a-Si₀.₄₇C₀.₁₃H₀.₄ (ρ = 2.148 g/cm³) by ML-r2SCAN+rVV10 (remark: a learned potential made the glass) → formation energy 0.1 eV per atom
amorphous Zr₈₂Ni₁₀Mo₈ alloy by ML-r²SCAN (remark: a learned potential made the glass) → formation energy 0.0 eV per atom
a-Ca₀.₄₂Y₀.₃₄Mg₀.₁₄Si₀.₁ON₀.₁₈ by ML-r2SCAN+rVV10 (remark: a learned potential made the glass) → formation energy -3.0 eV per atom
a-HfO₂-SnO₂-In₂O₃ (molar ratio 43.8:37.9:18.3) by ML-r2SCAN+rVV10 (remark: a learned potential made the glass) → formation energy -2.5 eV per atom
a-Si₀.₇₈C₀.₀₄N₀.₀₇H₀.₁₁ (ρ = 2.010 g/cm³) by ML-r2SCAN+rVV10 (remark: a learned potential made the glass) → formation energy 0.2 eV per atom
a-Te₈₉P₆Ga₅ by ML-r2SCAN+rVV10 (remark: a learned potential made the glass) → formation energy 0.1 eV per atom
amorphous Na₂O-doped GeO₂ (3.1 mol% Na₂O) by ML-r2SCAN+rVV10 (remark: a learned potential made the glass) → formation energy -1.7 eV per atom
amorphous ZnO-In₂O₃-SnO₂ (13.6 mol% In₂O₃ and 11.4 mol% SnO₂, balance ZnO) by ML-r2SCAN+rVV10 (remark: a learned potential made the glass) → formation energy -1.6 eV per atom
a-ZnO-TiO₂ (molar ratio 74:26) by ML-r2SCAN+rVV10 (remark: a learned potential made the glass) → formation energy -2.1 eV per atom
a-Te₆₇Hf₂₄Sn₉ by ML-r2SCAN+rVV10 (remark: a learned potential made the glass) → formation energy -0.5 eV per atom
amorphous Ca₆₆Sn₃₄ alloy by ML-r²SCAN (remark: a learned potential made the glass) → formation energy -0.4 eV per atom
a-TiO₂-SiO₂-BaO (molar ratio 70:27:3) by ML-r2SCAN+rVV10 (remark: a learned potential made the glass) → formation energy -3.2 eV per atom
a-Si₀.₈₆La₀.₁Ta₀.₀₄O₀.₇₇N₀.₈ by ML-r2SCAN+rVV10 (remark: a learned potential made the glass) → formation energy -2.0 eV per atom
amorphous Mg40Si25W24Ga11 oxide by ML-r2SCAN+rVV10 (remark: a learned potential made the glass) → formation energy -2.6 eV per atom
amorphous Si47B40Sr13 oxide by ML-r2SCAN+rVV10 (remark: a learned potential made the glass) → formation energy -2.9 eV per atom
amorphous Ge26Te34S26Se14 by ML-r2SCAN+rVV10 (remark: a learned potential made the glass) → formation energy -0.1 eV per atom
a-Al₂O₃-P₂O₅ (molar ratio 65:35) by ML-r2SCAN+rVV10 (remark: a learned potential made the glass) → formation energy -2.9 eV per atom
amorphous Hf63Y20Al17 oxynitride with 21% N by ML-r2SCAN+rVV10 (remark: a learned potential made the glass) → formation energy -3.2 eV per atom
a-C₅₈B₂₆N₁₆ (ρ = 2.304 g/cm³) by ML-r2SCAN+rVV10 (remark: a learned potential made the glass) → formation energy 0.1 eV per atom
a-Se₅₅S₂₇Ta₁₈ by ML-r2SCAN+rVV10 (remark: a learned potential made the glass) → formation energy -0.5 eV per atom
amorphous Co₅₇Fe₃₀P₁₃ alloy by ML-r²SCAN (remark: a learned potential made the glass) → formation energy -0.1 eV per atom
amorphous Y76Zr15Al9 oxynitride with 28% N by ML-r2SCAN+rVV10 (remark: a learned potential made the glass) → formation energy -3.1 eV per atom
amorphous Si53Mg42B5 oxide by ML-r2SCAN+rVV10 (remark: a learned potential made the glass) → formation energy -3.0 eV per atom
a-Hf₀.₉₂Zr₀.₀₈O₁.₁₁N₀.₆ by ML-r2SCAN+rVV10 (remark: a learned potential made the glass) → formation energy -3.0 eV per atom